Neural-network predictions for known or invented materials (not calculations):

With ML-r2SCAN+U shifted to the HSE06 gap, we obtain for CaInO(AsO4) (space group P21/c) a lowest photon energy with direct absorption coefficient α_dir ≥ 10 μm⁻¹ of 5.53 eV.